{"compound": "orthorhombic Ga2TaRh3", "space_group": "Immm", "method": "ML-DFT (r2SCAN)", "rms Fermi velocity [×10⁵ m/s]": 5.38}
{"compound": "tetragonal Sr3Ti14ZnN12", "space_group": "P4/mmm", "method": "ML-DFT (r2SCAN)", "interband ε2 (1.5 eV)": 19.3}